Estimates from a network trained on simulations for possibly hypothetical materials (not first-principles results).

When a-Si$_{0.48}$Mg$_{0.36}$Al$_{0.16}$O$_{1.56}$ is calculated with ML-DFT-r2SCAN (remark: a learned potential made the glass), the estimated band gap including tail states is 4.29 eV. We ran ML-DFT-r2SCAN on a-Al$_{0.59}$Si$_{0.28}$Sr$_{0.13}$O$_{1.58}$ (remark: a learned potential made the glass) and found that its estimated band gap including tail states is 4.29 eV. We ran ML-r²SCAN+D3 on a-Si$_{0.1}$As$_{0.5}$Te$_{0.32}$S$_{0.08}$ (remark: a learned potential made the glass) and found that its estimated bandgap without tail states is 1.25 eV. We ran ML-DFT-r2SCAN on amorphous Sc46Al45Si9 oxide (remark: a learned potential made the glass) and found that its estimated band gap including tail states is 4.17 eV. When a-La$_{0.5}$Si$_{0.28}$Ta$_{0.22}$O$_{1.86}$ is calculated with ML-DFT-r2SCAN (remark: a learned potential made the glass), the estimated band gap including tail states is 4.24 eV. We ran ML-r²SCAN+D3 on a-Ga$_{0.13}$Si$_{0.45}$Sb$_{0.42}$ (remark: a learned potential made the glass) and found that its estimated bandgap without tail states is 1.32 eV. When a-Ga$_{0.24}$Si$_{0.14}$As$_{0.14}$Te$_{0.41}$Se$_{0.07}$ is calculated with ML-DFT-HSE06 (remark: a learned potential made the glass), the estimated bandgap without tail states is 1.79 eV. When amorphous Ge14Se86 is calculated with ML-DFT-HSE06 (remark: a learned potential made the glass), the estimated bandgap without tail states is 2.33 eV. When amorphous Mg57As43 oxynitride with 39% N is calculated with ML-DFT-HSE06 (remark: a learned potential made the glass), the estimated band gap including tail states is 3.46 eV. When a-Si$_{0.1}$Se$_{0.71}$S$_{0.19}$ is calculated with ML-DFT-HSE06 (remark: a learned potential made the glass), the estimated bandgap without tail states is 2.50 eV. When amorphous As7Si7Se62Te24 is calculated with ML-DFT-HSE06 (remark: a learned potential made the glass), the estimated bandgap without tail states is 1.80 eV. We ran ML-DFT-r2SCAN on amorphous Al48Si27Sc25 oxide (remark: a learned potential made the glass) and found that its estimated band gap including tail states is 4.27 eV. When a-Si$_{0.75}$Y$_{0.18}$Mg$_{0.07}$O$_{1.84}$ is calculated with ML-DFT-r2SCAN (remark: a learned potential made the glass), the estimated band gap including tail states is 4.73 eV. We ran ML-DFT-HSE06 on a-Al$_{0.58}$Si$_{0.35}$Ti$_{0.07}$O$_{1.71}$ (remark: a learned potential made the glass) and found that its estimated band gap including tail states is 4.58 eV. When a-Ga$_{0.09}$As$_{0.04}$Sb$_{0.28}$Te$_{0.25}$S$_{0.34}$ is calculated with ML-DFT-HSE06 (remark: a learned potential made the glass), the estimated bandgap without tail states is 1.71 eV. When amorphous Si65Mg35 oxynitride with 24% N is calculated with ML-DFT-HSE06 (remark: a learned potential made the glass), the estimated band gap including tail states is 4.44 eV.